Surrogate-model predictions

formula	theory	remark	work of interfacial separation [J/m²]
Cu (110) grown on MoO$_3$ (100)	surrogate r²SCAN+rVV10	this method failed a lab check: work of separation	1.3